Surrogate-model predictions

Crystal & Method & Remark & Result \\
\hline
Ca(001)/TiSi(001) stack & estimated r2SCAN+rVV10 & this method has passed no lab check, and failed one on pairs that react & interface separation energy 1.81 J/m2 \\
Ru5Si3(100)/Ca(100) junction & estimated r2SCAN+rVV10 & - & work of separation per unit area 3 J/m2 \\
Pt3Si(11-1)/InGaN2(010) [wurtzite (10-10)] junction & estimated r2SCAN+rVV10 & this method failed a lab check: work of separation & work of separation per unit area 2.81 J/m2 \\
Im-3m Mo(111) on I-42m V3S(110) & estimated r2SCAN+rVV10 & - & work of separation per unit area 4.02 J/m2 \\